Machine-learning estimates, not calculations

crystal & case & method & charge-neutral pair binding energy [eV] \\
\hline
h-BN & single Cu atom replacing B immediately neighbouring the Cr_i defect & surrogate HSE06 & 6.09 \\